| formula | symmetry | case | functional | remark | result |
|---|---|---|---|---|---|
| monoclinic Tl3Ce12NaTe18S6 | Cc | (010) face | ML-r²SCAN+rVV10 | - | ionization potential (IP) 4.54 eV |
| tetragonal Y2Ge3N4 | I-4m2 | - | ML-r²SCAN, quasi-harmonic to first order | - | average linear CTE at 300 K (r2SCAN) 8.4 ×10⁻⁶ K⁻¹ |
| monoclinic Ta2Am5O12 | C2/m | V_O^{0} defect, O-rich | ML-r²SCAN | - | defect formation enthalpy ΔHf 5.49 eV |
| monolayer BiOI on Cd(10-10) | - | - | ML-r²SCAN+rVV10 with HSE06 band edges | this method failed a lab check | ΦBn -0.42 eV |